1. BaLa2O4 (space group Cmcm), O migration by the vacancy mechanism, charge: -2, path: the easiest: ML-HSE06 on a learned potential's paths migration barrier 0.61 eV
2. melt-quenched amorphous Nb–Bi–O (27.7 at.% Nb, 1.2 at.% Bi and 71.1 at.% O): ML-DFT (r2SCAN) (remark: a learned potential made the glass) static dielectric constant 24.9
3. ML α-In2Se3 (octahedral In down) in contact with Pd(110): ML-r²SCAN+rVV10 unrelaxed work of separation 1.82 J/m²
4. trigonal CsPbRhF6 (space group P-31c, #163): ML-DFT (r2SCAN) mean electron mass 9.8 electron masses
5. orthorhombic Hg(BrO3)(OH) (space group Pmn2_1, #31): ML-r²SCAN+rVV10 estimated band gap 2.85 eV
6. P-4m2 InGaP2(112) [zincblende (110)] on Fd-3m Si(110): ML-r²SCAN+rVV10 with HSE06 band edges valence offset (film less substrate) -0.23 eV
7. triclinic La15Zr4AlAg3As4 (space group P1, #1): ML-DFT (r2SCAN) resistivity at 300 K 317 μΩ cm
8. BaAl2O4 (space group R-3m), (0001) surface: ML-DFT (r2SCAN) ionization potential 4.16 eV
9. tetragonal Sc4S5(101) surface (space group I4/m, #87): ML-DFT (r2SCAN) work function 3.39 eV
10. ZrAsS4 (space group P21/c): ML-DFT (r2SCAN) (remark: without LO-TO splitting) top optical phonon 437 cm⁻¹
11. Ga(010)–WB(112) interface: ML-r²SCAN+rVV10 (remark: this method failed a lab check) work of separation 2.49 J/m²
12. amorphous Hf2Ta2O9 on monolayer MoS2: ML-r²SCAN with hybrid band edges (remark: a learned potential made the glass; this method failed a lab check) electron barrier 1.59 eV
13. tetragonal Ga4SnSb2Te (space group I-42m, #121), neutral vacant Te site (Va_{Te}), Te-rich: ML-DFT (r2SCAN) defect formation energy 3.28 eV
14. orthorhombic CaRhBi3(111) surface (space group Amm2, #38): ML-RPBE adsorption energy of N by RPBE 0.92 eV
15. orthorhombic MgAlCl5 (space group C222_1, #20): ML-hybrid DFT (HSE06) energy of formation -1.84 eV per atom
16. bilayer As4Te3S3: ML-r²SCAN+rVV10 (remark: this method failed a lab check) work of separation 0.321 J/m²
17. melt-quenched amorphous Si–B–Ge–O (26.3 at.% Si, 7.3 at.% B, 1 at.% Ge and 65.5 at.% O): ML-r²SCAN+rVV10 (remark: a learned potential made the glass) density 2.17 g/cm³
18. In0.4375Al0.5625As0.75Sb0.25/In0.5Al0.3125Ga0.1875As0.8125P0.1875 on GaSb(110): ML-HSE06 + SOC (remark: this method failed a lab check) electron barrier from the first layer into the second -0.38 eV
19. hexagonal K3As(0001) on top of orthorhombic Ag2GeS3(100): ML-r²SCAN+rVV10 (remark: this method failed a lab check) work of separation 0.73 J/m²
20. monoclinic Ge3FeCl8 (space group C2/m, #12): ML-hybrid DFT (HSE06) estimated band gap 3.35 eV
21. tetragonal MgNiRh2 (space group P4/mmm, #123): ML-DFT (r2SCAN) energy of formation -0.18 eV per atom
22. melt-quenched amorphous Ge–Zn–Si–Al–O (18.5 at.% Ge, 6.5 at.% Zn, 6.2 at.% Si, 5.1 at.% Al and 63.6 at.% O): ML-r²SCAN+rVV10 (remark: a learned potential made the glass) density 3.77 g/cm³
23. tetragonal Ag2CdSiS4 (space group I-42m, #121), pair of Ag_Cd and Cd_Ag antisite defects, charge: 0: ML-DFT (r2SCAN) energy to exchange two nearby atoms 0.23 eV
24. rhombohedral SrNi4Sb2(01-18) surface (space group R-3m, #166): ML-DFT (r2SCAN) work function 3.80 eV